Source of all values: a machine-learned model estimating the named method's output, not calculations or measurements. Some random noise has been added.

For the Mo (bcc)/Ge (100) heterointerface hosting one Si atom in place of a host Ge atom (remark: an idealized interface), the dopant segregation energy (positive if the dopant prefers the semiconductor interior to every interface site) expected from estimated DFT-r2SCAN is -0.6 eV.
Density functional theory with estimated DFT-r2SCAN puts the segregation energy for an extra Ag atom between lattice sites where ZrGa<sub>2</sub> meets Ge (100) (remark: an idealized interface) at -2.01 eV.
Entry for the a-Sc<sub>0.9</sub>Al<sub>0.1</sub>O<sub>1.5</sub>/Si (100) interface with Sn at a site normally held by Si (remark: an idealized interface; a learned potential made the glass): estimated DFT-r2SCAN interfacial segregation energy (energy at the preferred interface site, taking the semiconductor interior as zero) = 0.53 eV.
Estimated DFT-HSE06 binding energy of the complex (neutral pair from neutral constituents, energy released on pairing) for a pair made of interstitial Fe and interstitial Mn in hafnium silicate (#141): about 0.38 eV.
Density functional theory with estimated DFT-r2SCAN puts the relaxed work of separation for the In (101)/B-type pentoxide-structured Ta<sub>2</sub>O<sub>5</sub> (111) boundary decorated with Zr impurities at 3.0e14 cm⁻² (remark: not checked against measurements) at 0.9 J m⁻².
Modelling Cd on Sc's site next to Mg on Sc's site in cubic Sc2O3 (Ia-3) with estimated DFT-HSE06, one finds that the binding energy (neutral defects, energy released on pairing) is 0.1 eV.
In estimated DFT-HSE06, the binding energy (isolated defects minus complex) for neutral pair from neutral constituents associated with a beryllium-for-germanium substitution paired with a bromine-for-silicon substitution in zinc blende SiGe (an ordered alloy) is 2.6 eV.
The E_bind (positive means attraction) for neutral pair from neutral constituents obtained with estimated DFT-HSE06 for the oxygen self-interstitial neighboring oxygen-site nitrogen (O_{i}–N_{O}) in fluorite ceria is 1.4 eV.
This section concerns the TiN (001)/rutile-structured OsO<sub>2</sub> (110) interface with 5.0 atoms/nm² of Cr (remark: this method has passed no lab check, and failed one on pairs that react), whose separation energy per unit area (after relaxation, impurity kept on the side that minimizes the energy) in estimated r²SCAN+rVV10 is 2.6 J m⁻².
Turning to Zn (0001) deposited over 0.14 ML of Cl on CrB-structured NbB (111) (remark: not checked against measurements), the estimated DFT-r2SCAN separation energy per unit area (after relaxation, impurity kept on the side that minimizes the energy) amounts to 1.53 J m⁻².
